An O self-interstitial (O_i) in W2Zn3O9 in P-4n2, No. 118 (in the growth that favours it most) was studied in ML-r2SCAN with HSE06 band edges (remark: further charges may be stable), where its formation energy with Fermi level in mid gap equals 2.37 eV.